Learned estimates of DFT results for possibly hypothetical materials (not simulated directly)

formula  symmetry  system  method  remark  result
GdV2O6(IO3)  Pbcm  -  ML-r²SCAN  -  effective mass of a hole (m*h) 5.5 m_0
Ag3ZnAl2  Imma  -  ML-r²SCAN  without LO-TO splitting  highest-frequency Γ mode without LO–TO splitting 289 cm^-1
NaGa3SnAs3P  Cmc2_1  temperature: 300 K  ML-r²SCAN  -  κL (isotopically pure) 3.7 W m-1 K-1
La3YZrN3  R-3  -  ML-r²SCAN  -  bulk modulus K 76 GPa